Surrogate-model predictions

* Nb3Au(100) [Pm-3n] on top of Hf2Te(001) [C2/m]: ML-r2SCAN+rVV10 work of interfacial separation 2.2 J/m^2
* TaN(100) [Fm-3m] on top of AgAlSe2(101) [I-42d]: ML-r2SCAN+rVV10 (remark: this method failed a lab check: work of separation) work of interfacial separation 1.1 J/m^2
* HgIn(10-14) [R-3m] on top of RuO2(110) [P4_2/mnm]: ML-r2SCAN+rVV10 work of interfacial separation 1.6 J/m^2
* AuSn(10-10) [P6_3/mmc] on top of ThCl4(101) [I4_1/amd]: ML-r2SCAN+rVV10 (remark: this method failed a lab check: work of separation) work of interfacial separation 0.3 J/m^2
* TiSi2(001) [Fddd] on top of NiAl(111) [Pm-3m]: ML-r2SCAN+rVV10 work of interfacial separation 3.7 J/m^2
* La2O2S(01-11) [P-3m1] on top of Sr2TiO4(001) [I4/mmm]: ML-r2SCAN+rVV10 work of interfacial separation 1 J/m^2
* NbO(110) [Pm-3m] on top of NbB(001) [Cmcm]: ML-r2SCAN+rVV10 work of interfacial separation 3.4 J/m^2
* ZrGe2(021) [Cmcm] on top of MnSb(10-10) [P6_3/mmc]: ML-r2SCAN+rVV10 work of interfacial separation 1.5 J/m^2
* Pm-3m HfIr3(100) on Cmc21 Cs2S3(010): ML-r2SCAN+rVV10 (remark: this method failed a lab check: work of separation) work of interfacial separation 1.7 J/m^2
* Pt2Te3(0001) [R-3m] on top of CoAl(111) [Pm-3m]: ML-r2SCAN+rVV10 work of interfacial separation 2.6 J/m^2
* NbB(010) [Cmcm] on top of MgF2(101) [P4_2/mnm]: ML-r2SCAN+rVV10 (remark: this method failed a lab check: work of separation) work of interfacial separation 0.9 J/m^2
* Ge4As2Te7(0001) [R-3m] on top of XeF2(101) [I4/mmm]: ML-r2SCAN+rVV10 work of interfacial separation 0.2 J/m^2
* FePt(100) [P4/mmm] on top of Nb2AlC(0001) [P6_3/mmc]: ML-r2SCAN+rVV10 work of interfacial separation 5.4 J/m^2
* Ir3Si(101) [I4/mcm] on top of TbVO4(110) [I4_1/amd]: ML-r2SCAN+rVV10 (remark: this method failed a lab check: work of separation) work of interfacial separation 1.3 J/m^2
* Tl(0001)/Si-terminated Mo3Si(110) interface: ML-r2SCAN+rVV10 (remark: this method has passed no lab check, and failed one on pairs that react) work of separation (WoS) 1.3 J/m^2
* R-3m MgCN2(01-12) on I4/mmm Ba4As2O(001): ML-r2SCAN+rVV10 work of interfacial separation 0.6 J/m^2
* Sc5Ge3(10-10) [P6_3/mcm] on top of Al2TiO5(010) [Cmcm]: ML-r2SCAN+rVV10 (remark: this method failed a lab check: work of separation) work of interfacial separation 1.9 J/m^2
* NaAlF4(010) [Cmcm] on top of ScNbO4(110) [P2/c]: ML-r2SCAN+rVV10 work of interfacial separation 1.1 J/m^2
* Ca2GeO4(101) [Pnma] on top of Li2S(111) [Fm-3m]: ML-r2SCAN+rVV10 work of interfacial separation 1.3 J/m^2
* P4mm BaTiO3(100) on Fm-3m LiBr(100): ML-r2SCAN+rVV10 work of interfacial separation 0.9 J/m^2
* MgO(100) [Fm-3m] on top of RuAs2(010) [Pnnm]: ML-r2SCAN+rVV10 work of interfacial separation 0.5 J/m^2
* PtIn2(111) [Fm-3m] on top of V3B2(110) [P4/mbm]: ML-r2SCAN+rVV10 work of interfacial separation 3 J/m^2
* TiSi(001) [Pnma] on top of MgAg(100) [Pm-3m]: ML-r2SCAN+rVV10 work of interfacial separation 2.1 J/m^2
* Pt3Sn(111) on ZrO2(001) (tetragonal zirconia structure): ML-r2SCAN+rVV10 (remark: this method failed a lab check: a work of adhesion's change between two substrates) work of separation (WoS) 0.9 J/m^2